Estimates for ideal, clean interfaces

Calculations on the interface between Y(0001) and polar orthorhombic hafnia-type HfO2(110) with surrogate r²SCAN+rVV10 (remark: this method failed a lab check: a work of adhesion's change between two substrates) yield an ideal work of separation of 2.28 J/m2.

Calculations on perovskite PrScO3(101)/tetragonal Ba2CaWO6(001) with surrogate r²SCAN+rVV10 yield an ideal work of separation of 2.32 J/m2.

With surrogate r²SCAN+rVV10, we obtain for tetragonal Zr2Si(101)/cubic Mg2Sn(111) (remark: this method failed a lab check: work of separation) an ideal work of separation of 1.83 J/m2.

With surrogate r²SCAN+rVV10, we obtain for P63/mmc Ti2GaC(10-10) on F-43m AlP(110) (remark: this method failed a lab check: work of separation) an ideal work of separation of 1.13 J/m2.